{"formula": "a-Ti0.57Bi0.39Lu0.04O1.78", "xc": "ML-r2SCAN+rVV10", "remark": "a learned potential made the glass", "mass density ρm [g/cm^3]": 6.41}
{"formula": "a-Si0.38Zr0.29Al0.18W0.15O2.06", "xc": "ML-r2SCAN+rVV10", "remark": "a learned potential made the glass", "mass density ρm [g/cm^3]": 3.93}
{"formula": "a-Si0.54Ta0.42W0.04O2.25", "xc": "ML-r2SCAN+rVV10", "remark": "a learned potential made the glass", "mass density ρm [g/cm^3]": 4.65}
{"formula": "a-In0.6Sn0.22Zn0.18Ox", "xc": "ML-r2SCAN+rVV10", "remark": "a learned potential made the glass", "mass density ρm [g/cm^3]": 6.67}
{"formula": "amorphous Mg58Ta42 oxide", "xc": "ML-r2SCAN+rVV10", "remark": "a learned potential made the glass", "mass density ρm [g/cm^3]": 6.09}
{"formula": "amorphous As33Ge26Se41", "xc": "ML-r2SCAN+rVV10", "remark": "a learned potential made the glass", "mass density ρm [g/cm^3]": 4.55}
{"formula": "a-Hf0.51Ta0.37Si0.12O2.19", "xc": "ML-r2SCAN+rVV10", "remark": "a learned potential made the glass", "mass density ρm [g/cm^3]": 7.86}
{"formula": "Co0.5Zr0.29B0.12Si0.09 metallic glass", "xc": "ML-DFT-r2SCAN", "remark": "a learned potential made the glass", "mass density ρm [g/cm^3]": 7.37}